Note: every value here is a machine-learned estimate of the named method's result; none was calculated or measured. Some random noise has been added.

Entry for the vacancy–calcium complex (V_N–Ca_B) in BN (F-43m, #216): estimated DFT-HSE06 E_b for neutral defects (positive if bound) = about 7.8 eV.
What does estimated DFT-HSE06 give for the Eb (> 0 is attractive) for neutral defects of a vacancy–Si defect pair (Vac_Zn–Si_S) in zinc blende ZnS? 2.4 eV.
Here the pairing energy (neutral pair from neutral constituents, energy released on pairing) for interstitial F next to interstitial Na in Si2N2O (Cmc21) is given by estimated DFT-HSE06 as 4.6 eV.
In this work, the binding energy (positive if they attract) (between neutral defects) for Hf on Al's site next to Sb on As's site in zinc-blende AlAs (F-43m) at the estimated DFT-HSE06 level is 0.1 eV.
According to estimated DFT-HSE06, the binding energy (positive if they attract) (between neutral defects) for S on O's site next to interstitial O in rutile GeO2 (P42/mnm) equals 0.4 eV.
The pair binding energy (neutral pair from neutral constituents, isolated defects minus complex) that estimated DFT-HSE06 assigns to interstitial Li next to interstitial Sc in MgO (Fm-3m) is about 1.11 eV.
Property: binding energy (neutral defects, positive means attraction); system: sodium replacing gallium complexed with an oxygen vacancy (Na_Ga–V_O) in beta-Ga2O3 (C2/m); estimated DFT-HSE06 value: about 5.21 eV.
The E$_{bind}$ (neutral defects, positive = bound) for the bromine–titanium complex (BrO–TiSn) in α-SnO, according to estimated DFT-HSE06, is about 1.2 eV.
When a phosphorus-for-aluminum substitution adjacent to a rhenium-for-aluminum substitution in alpha-Al2O3 is treated with estimated DFT-HSE06, the pair binding energy for neutral pair from neutral constituents (positive means attraction) is 2.9 eV.
With the estimated DFT-HSE06 functional, the association energy (positive if bound) for neutral defects for a vacancy of Hf next to interstitial Na in HfSiO4 (I41/amd) works out to 8.7 eV.
If you need the binding energy (positive if they attract) (between neutral defects) for bromine at the oxygen position next to scandium at the titanium position in anatase TiO2 (I4_1/amd), estimated DFT-HSE06 gives 3.77 eV.
What does estimated DFT-HSE06 give for the E_bind for neutral pair from neutral constituents (positive means attraction) of an interstitial lithium atom adjacent to an interstitial platinum atom (Liᵢ–Ptᵢ) in zinc-blende indium phosphide? about 0.6 eV.
The predicted pairing energy for neutral defects (energy cost of separating the pair) for a defect pair of Ti at the Zr position and Bi at the Zr position (TiZr–BiZr) in ordered Hf0.5Zr0.5O2 (Pc, #7, atomically ordered alloy), using estimated DFT-HSE06, is about 0.3 eV.
